Machine-learned estimates follow: all values approximate what the named method would give, and none is a calculation or measurement. Some random noise has been added.

With the estimated r²SCAN functional, the interface segregation energy (referenced to the dopant inside the semiconductor, negative if the best interface site attracts it) for Ag at an interstitial site placed at the Y3Ge5 (AlB2 type with ordered vacancies)-on-Si(111) interface (remark: an idealized interface) works out to -0.64 eV.
System: an interstitial O atom placed at the Ir2Si-on-SiGe(110) interface (remark: an idealized interface); functional: estimated r²SCAN; best-site segregation energy (interface minus semiconductor interior): -0.7 eV.
The estimated r²SCAN data give the energy of segregation (dopant at the optimal interface site minus dopant in the semiconductor) for the Nb_i defect at the interface between Cr and SiGe(110) (remark: an idealized interface) as -2.3 eV.
Here the segregation energy (energy change on moving the dopant from inside the semiconductor to its most stable interface site) for an interstitial Zr atom in the interfacial region of Yb/SiGe(110) (remark: an idealized interface) is given by estimated r²SCAN as -1.1 eV.
For a system consisting of a single Ga atom replacing Si in the interfacial region of amorphous CaO/Si(001) (remark: an idealized interface; a learned potential made the glass), the estimated r²SCAN segregation energy (best interface site versus semiconductor bulk, negative values favour pile-up) is 0.1 eV.
This section concerns As occupying one Si site at the buried interface of MgIn-covered Si(001) (remark: an idealized interface), whose interfacial dopant segregation energy in estimated r²SCAN is about -1.02 eV.
Question: For La2Ni3 (relaxed from COD 1540869) on Si(110) with Bi on a host lattice site at the interface (remark: an idealized interface), what is the segregation energy (best interface site versus semiconductor bulk, negative values favour pile-up) in estimated r²SCAN? Answer: about -1.9 eV.
Based on estimated r²SCAN, the interfacial dopant segregation energy for an interstitial Li atom at the junction of ScAg and SiGe(001) (remark: an idealized interface) is estimated at -0.9 eV.
We report the estimated r²SCAN dopant segregation energy (best interface site relative to the semiconductor interior, negative if the interface is preferred) for Ta (bcc) on Si(110) with one C atom in an interstitial position at the interface (remark: an idealized interface) as -2.2 eV.
Within the estimated r²SCAN approximation, the interface segregation energy (referenced to the dopant inside the semiconductor, negative if the best interface site attracts it) for the Mg/Si(110) interface with the Pt interstitial (remark: an idealized interface) takes the value -3.20 eV.
For reference, the estimated r²SCAN segregation energy (dopant energy at the best interface site minus that inside the semiconductor) for substitutional Mg on the Si site at the boundary between SiGe(001) and a film of ErSi (remark: an idealized interface) is -1.9 eV.
For the best-site segregation energy of a single S atom replacing Ge at the junction of Nb and Ge(111) (remark: an idealized interface), estimated r²SCAN yields -3.7 eV.
For an interstitial Li atom at the plane of contact between W and Si(001) (remark: an idealized interface), we find the estimated r²SCAN energy of segregation (dopant at the optimal interface site minus dopant in the semiconductor) to be -0.9 eV.
The estimated r²SCAN prediction for the best-site segregation energy (interface minus semiconductor interior) of Ni at an interstitial site sitting between the Fe3Si film and the Si(111) surface (remark: an idealized interface) is about -1.9 eV.
Property: interface segregation energy (referenced to the dopant inside the semiconductor, negative if the best interface site attracts it); system: Ni (fcc) on Si(001) with substitutional In at the interface (remark: an idealized interface); estimated r²SCAN value: -2.5 eV.
